Within ML-r2SCAN+rVV10, K(110) on YAlO3(010) (orthorhombic perovskite structure) (remark: this method failed a lab check) is found to have an interface separation energy of 1.38 J/m².
Within ML-r2SCAN+rVV10, lanthanum(111) on V-terminated 211 MAX-structured vanadium aluminum carbide (0001) (remark: this method failed a lab check) is found to have an interface separation energy of 3.00 J/m².
Within ML-r2SCAN+rVV10, tantalum(110) on aluminium diboride-structured magnesium diboride (10−11) (remark: this method failed a lab check) is found to have an interface separation energy of 3.80 J/m².
Within ML-r2SCAN+rVV10, lead(001) on B-terminated aluminium diboride-structured tantalum diboride (0001) (remark: this method failed a lab check) is found to have an interface separation energy of 1.31 J/m².
K(110) on TaN(10−10) (tungsten carbide structure) was studied in ML-r2SCAN+rVV10 (remark: this method failed a lab check), where its interface separation energy equals 1.07 J/m².
Within ML-r2SCAN+rVV10, Nb(110) on VN(001) (rock salt structure) (remark: this method failed a lab check) is found to have an interface separation energy of 3.03 J/m².
Pt(001) on Ti2N(111) (anti-rutile structure) was studied in ML-r2SCAN+rVV10 (remark: this method failed a lab check), where its interface separation energy equals 4.70 J/m².
Within ML-r2SCAN+rVV10, Mo(110) on ZrO2(100) (polar orthorhombic hafnia structure) (remark: this method failed a lab check) is found to have an interface separation energy of 2.22 J/m².
Within ML-r2SCAN+rVV10, gold(001) on CuAl2-structured ditungsten boride (101) (remark: this method failed a lab check) is found to have an interface separation energy of 3.60 J/m².
beryllium(0001) on cubic perovskite-structured SrVO3(110) was studied in ML-r2SCAN+rVV10 (remark: this method failed a lab check), where its interface separation energy equals 1.36 J/m².
Within ML-r2SCAN+rVV10, cobalt aluminide (110) on zirconia(001) (baddeleyite type) (remark: this method failed a lab check) is found to have an interface separation energy of 1.60 J/m².
Within ML-r2SCAN+rVV10, aluminum(111) on CrB-structured tantalum monoboride (111) (remark: this method failed a lab check) is found to have an interface separation energy of 3.29 J/m².
Within ML-r2SCAN+rVV10, Ag(001) on KMgF3(110) (cubic perovskite structure) (remark: this method failed a lab check) is found to have an interface separation energy of 0.46 J/m².
bismuth(0001) on spinel-structured zinc gallate (001) was studied in ML-r2SCAN+rVV10 (remark: this method failed a lab check), where its interface separation energy equals 0.49 J/m².
Within ML-r2SCAN+rVV10, Pt(001) on Ga-ended Ti2GaC(0001) (211 MAX structure) (remark: this method failed a lab check) is found to have an interface separation energy of 4.77 J/m².
Within ML-r2SCAN+rVV10, cobalt(0001) on Ti-terminated 312 MAX-structured titanium aluminum carbide 312 (0001) (remark: this method failed a lab check) is found to have an interface separation energy of 4.92 J/m².
iridium(001) on rutile-structured osmium dioxide (101) was studied in ML-r2SCAN+rVV10 (remark: this method failed a lab check), where its interface separation energy equals 3.18 J/m².
Within ML-r2SCAN+rVV10, Pd(111) on Ta2Si(101) (CuAl2 structure) (remark: this method failed a lab check) is found to have an interface separation energy of 4.88 J/m².
silver(111) on CrB-structured yttrium monosilicide (111) was studied in ML-r2SCAN+rVV10 (remark: this method failed a lab check), where its interface separation energy equals 1.87 J/m².
lithium(110) on Ti-terminated Mn5Si3-structured pentatitanium trisilicide (10−11) was studied in ML-r2SCAN+rVV10 (remark: this method failed a lab check), where its interface separation energy equals 1.93 J/m².
Within ML-r2SCAN+rVV10, titanium nitride (001) on fluorite-structured barium fluoride (110) (remark: this method failed a lab check) is found to have an interface separation energy of 0.59 J/m².
Pd(001) on Mo2N(100) (anti-anatase structure) was studied in ML-r2SCAN+rVV10 (remark: this method failed a lab check), where its interface separation energy equals 3.79 J/m².
Within ML-r2SCAN+rVV10, Cu3Au(111) on FeB-structured hafnium monosilicide (210) (remark: this method failed a lab check) is found to have an interface separation energy of 2.84 J/m².
CuAu(101) on B-type pentoxide-structured niobium pentoxide (111) was studied in ML-r2SCAN+rVV10 (remark: this method failed a lab check), where its interface separation energy equals 0.73 J/m².